Calculated results with some random noise added

When Ni_Mg–V_Mg pair in the -2 charge state in rock-salt MgO (unpaired electrons: 2) is calculated with approximate r2SCAN, the migration enthalpy (in all three dimensions) is 1.73 eV.
When In on the Ge site paired with a Ge vacancy in charge state -5 in GeO2 (rutile) is calculated with approximate r2SCAN (remark: The guest and the vacancy have formal charges of one sign, so they may repel, and be kept together only by the definition), the hopping barrier for long-range diffusion (along [1 -1 0]) is 2.91 eV.